Surrogate-model predictions for known or invented materials (not simulated directly)

We ran ML-r²SCAN+rVV10 on La₆IrSe₂ (P-62m) and found that its predicted band gap is 0.00 eV.
We ran ML-r²SCAN+rVV10 on AgSc₅S₈ (C2) and found that its predicted band gap is 1.14 eV.
When ZrTa₂C₂ (P-3m1) is calculated with ML-r²SCAN, the predicted band gap is 0.00 eV.
We ran ML-r²SCAN on Ti₃Nb₁₃ (Amm2) and found that its predicted band gap is 0.00 eV.
When K₂Bi₃Sb₃S₄I₁₂ (R-3m) is calculated with ML-r²SCAN+rVV10, the predicted band gap is 1.49 eV.
We ran ML-r²SCAN on ZnCo4Al5 (P4/mmm) and found that its predicted band gap is 0.00 eV.
We ran ML-r²SCAN on RbInHfO₄ (Pm) and found that its predicted band gap is 3.45 eV.
When Sn₂V₃S₆ (R-3) is calculated with ML-rev-vdW-DF2, the predicted band gap is 0.00 eV.